{"formula": "Sr₃B₃N₅", "sg": "Pbcn, #60", "case": "at T = 300 K", "xc": "ML-r²SCAN", "κ_lat without phonon-isotope scattering [W m-1 K-1]": 2.20}